Surrogate-model predictions

{"compound": "LaPd₃ (111) grown on Ti₃Al (202̄1)", "method": "estimated r2SCAN+rVV10", "work of separation W_sep [J m⁻²]": 3.23}
{"compound": "P63/mmc YCuO2(11-22) on Pm-3m BaSnO3(110)", "method": "estimated r2SCAN+rVV10", "work of separation W_sep [J m⁻²]": 1.92}